Ca6Pd6Pt3Rh5 (space group Pmmm) / ML-DFT-r2SCAN / lowest plasma frequency ω_p 2.25 eV
FeAu₄ZnGa₂ (space group P4/mmm, no. 123) / ML-DFT-r2SCAN / lowest plasma frequency ω_p 5.91 eV
Sr₁₈Li₂Ti₃Si₁₂B₁₂ (space group Pmm2, no. 25) / ML-DFT-r2SCAN / lowest plasma frequency ω_p 0.29 eV
La₃Ag₂Ga (space group P3̄m1, no. 164) / ML-DFT-r2SCAN / lowest plasma frequency ω_p 2.59 eV
ordered HfIn₀.₈Ga₀.₂ (space group P4/mmm, no. 123) / ML-DFT-r2SCAN / lowest plasma frequency ω_p 2.81 eV
Dy₃Er₂S₆ (space group C2/m, no. 12) / ML-DFT-r2SCAN / lowest plasma frequency ω_p 4.30 eV
Y₅Fe₄Ga (space group P4/mmm, no. 123) / ML-DFT-r2SCAN / lowest plasma frequency ω_p 2.25 eV
Ga₂Bi₃MoAs₃ (space group P4/nmm, no. 129) / ML-DFT-r2SCAN / lowest plasma frequency ω_p 1.85 eV
Y₃MgSc₂In₉ (space group Pmm2, no. 25) / ML-DFT-r2SCAN / lowest plasma frequency ω_p 2.67 eV
ScAu (space group Pnma, no. 62) / ML-DFT-r2SCAN / lowest plasma frequency ω_p 2.74 eV
MgMoB₄ (space group Pbam, no. 55) / ML-DFT-r2SCAN / lowest plasma frequency ω_p 1.66 eV
Cr₂SiNi₂₈Sn (space group Cm, no. 8) / ML-DFT-r2SCAN / lowest plasma frequency ω_p 2.55 eV
Ba₄GaZn (space group P4/mmm, no. 123) / ML-DFT-r2SCAN / lowest plasma frequency ω_p 1.41 eV
Ni₃Mg₃Se₈ (space group R3̄m, no. 166) / ML-DFT-r2SCAN / lowest plasma frequency ω_p 1.74 eV
Zr₃Sc₆Ni₆Ru (space group Immm, no. 71) / ML-DFT-r2SCAN / lowest plasma frequency ω_p 2.20 eV
Cu₂FeIn (space group P4/mmm, no. 123) / ML-DFT-r2SCAN / lowest plasma frequency ω_p 3.42 eV
Sc₂Sb₄Ga₃ (space group Cmce, no. 64) / ML-DFT-r2SCAN / lowest plasma frequency ω_p 1.67 eV
Hf5Rh6In (space group Immm) / ML-DFT-r2SCAN / lowest plasma frequency ω_p 2.55 eV
Ca₂La₃Mg₄ (space group P2₁/c, no. 14) / ML-DFT-r2SCAN / lowest plasma frequency ω_p 1.40 eV
Nb₂WO₇Pd (space group Cmmm, no. 65) / ML-r²SCAN+U / lowest plasma frequency ω_p 0.56 eV
TaFeRuIr (space group Pmmm, no. 47) / ML-DFT-r2SCAN / lowest plasma frequency ω_p 3.68 eV
Bi₂PdSc₆Ge (space group R3̄m, no. 166) / ML-DFT-r2SCAN / lowest plasma frequency ω_p 1.56 eV
Zr₃MoRh₂ (space group P4/mmm, no. 123) / ML-DFT-r2SCAN / lowest plasma frequency ω_p 3.33 eV
Sr₂Ag₂Sn (space group C2/m, no. 12) / ML-DFT-r2SCAN / lowest plasma frequency ω_p 1.54 eV